CuO$_{4}$P$_{2}$ (100) (space group P4$_{2}$/mbc) / ML-r2SCAN+U+rVV10 / ionisation energy 6.5 eV
FeMoO4 (space group P-1), (100) surface / ML-r2SCAN / ionisation energy 4.9 eV
GaN$_{27}$Sc$_{18}$Y$_{8}$ (0001) (space group P3m1) / ML-r2SCAN / ionisation energy 4.6 eV
Ba2Ge3O6(TeO3)2 (space group P213), (110) surface / ML-r2SCAN / ionisation energy 5.9 eV
Ag$_{6}$K$_{9}$O$_{45}$Pa$_{5}$Ta$_{10}$ (001) (space group Cm) / ML-r2SCAN / ionisation energy 4.7 eV
B$_{2}$Mg$_{3}$S$_{6}$ (131) (space group C2/m) / ML-r2SCAN / ionisation energy 5.9 eV
Mg$_{3}$N$_{5}$PSi (210) (space group Pna2$_{1}$) / ML-r2SCAN / ionisation energy 4.5 eV
CdCs$_{4}$I$_{6}$ (11$\bar{2}$0) (space group R$\bar{3}$c) / ML-r2SCAN+rVV10 / ionisation energy 5.4 eV
Cl$_{5}$La$_{6}$NiO$_{13}$Re$_{2}$ (100) (space group P$\bar{1}$) / ML-r2SCAN+rVV10 / ionisation energy 4.2 eV
AgCd$_{2}$GaS$_{4}$ (010) (space group Pmn2$_{1}$) / ML-r2SCAN+rVV10 / ionisation energy 6.1 eV
GdI$_{3}$O$_{6}$ (02$\bar{2}$1) (space group R$\bar{3}$) / ML-r2SCAN / ionisation energy 5.7 eV
C14H24O2 (space group P21), (101) surface / ML-r2SCAN+rVV10 / ionisation energy 5.5 eV
As$_{2}$CuPbS$_{5}$Tl (02$\bar{1}$) (space group P$\bar{1}$) / ML-r2SCAN / ionisation energy 5.0 eV
Ga$_{6}$SeTe$_{5}$ (100) (space group Cmc2$_{1}$) / ML-r2SCAN+rVV10 / ionisation energy 5.2 eV
O$_{6}$Si$_{2}$Ti (100) (space group C2) / ML-r2SCAN / ionisation energy 8.2 eV
Ag$_{2}$P$_{2}$Se$_{6}$ (001) (space group C2/m) / ML-r2SCAN+rVV10 / ionisation energy 5.5 eV
BrO$_{3}$ScSr$_{2}$ (001) (space group P4/nmm) / ML-r2SCAN+rVV10 / ionisation energy 6.9 eV
HfI$_{2}$O (210) (space group Cmc2$_{1}$) / ML-r2SCAN / ionisation energy 6.1 eV
AgInS (space group Pnma), (100) surface / ML-r2SCAN+rVV10 / ionisation energy 4.7 eV
ordered MoSe$_{0.75}$S$_{2.25}$ (021) (space group P2) / ML-r2SCAN / ionisation energy 5.5 eV
Mn$_{3}$O$_{14}$P$_{4}$Sr (001) (space group P2$_{1}$/c) / ML-r2SCAN+U / ionisation energy 6.1 eV
AgInLi$_{2}$Se$_{5}$Zn$_{2}$ (10$\bar{1}$) (space group C2/m) / ML-r2SCAN / ionisation energy 5.4 eV
CsHfN$_{4}$Re (120) (space group Pna2$_{1}$) / ML-r2SCAN+rVV10 / ionisation energy 4.4 eV
CdAlSbSe (space group Pmn21), (010) surface / ML-r2SCAN / ionisation energy 5.0 eV